Source of all values: a machine-learned model estimating the named method's output, not calculations or measurements. Some random noise has been added.

The estimated r2SCAN result for the interfacial segregation energy of chromium at an interstitial site in the interfacial region of Au/Si (111) (remark: an idealized interface) is -0.89 eV.
Going by estimated HSE06, the binding energy of the complex (neutral pair from neutral constituents, positive = bound) for a pair made of an aluminum-for-germanium substitution and a cadmium-for-germanium substitution (AlGe–CdGe) in zinc blende Si0.5Ge0.5 (atomically ordered alloy) should be about 0.4 eV.
According to estimated r2SCAN+rVV10, the relaxed work of separation (cost per unit area of detaching the film, with the impurity on the more favourable face) for the Cu3Au (111)/AlF3 (10-10) boundary decorated with 5.0 atoms/nm² of carbon (remark: this method failed a lab check: a work of adhesion's change between two substrates) equals about 0.2 J m⁻².
According to estimated HSE06, the binding energy E_b for neutral pair from neutral constituents (positive = bound) for the selenium–ruthenium complex (Se(N)–Ru(B)) in zinc-blende boron nitride equals about 0.4 eV.
In the estimated HSE06 description of a Cr–Mo defect pair (Cr_In–Mo_i) in CuAu-I ordered In0.5Ga0.5As (No. 115, alloy with ordered site occupancy), the pair binding energy (> 0 is attractive) for neutral defects is 1.8 eV.
The estimated HSE06 result for the E_bind for neutral pair from neutral constituents (positive if bound) of a pair made of substitutional Sr and substitutional Pd (Sr_Si–Pd_Si) in Si-I is 2.1 eV.
[estimated r2SCAN+rVV10] The interfacial work of separation (both surfaces relaxed, impurity retained by the one that binds it more strongly) for an interface holding 1.00 ML of carbon between W (110) and Nb2O5 (110) (remark: this method failed a lab check: a work of adhesion's change between two substrates) is 0.5 J m⁻².
For a system consisting of a film of Zn (0001) on NbB (111) with nitrogen at a dose of 8.5e14 cm^-2 at the interface (remark: not checked against measurements), the estimated r2SCAN work of adhesion (energy per area to part the interface into relaxed surfaces, leaving the impurity where the energy is lower) is 0.69 J m⁻².
The short answer is that the estimated HSE06 complex binding energy for neutral defects (positive = bound) for Re on La's site next to interstitial N in hexagonal La2O3 (P-3m1) is 3.5 eV.
The predicted pairing energy (energy cost of separating the pair) for neutral defects for Ru on Ge's site next to interstitial vanadium in diamond-cubic Ge (Fd-3m), using estimated HSE06, is 2.0 eV.
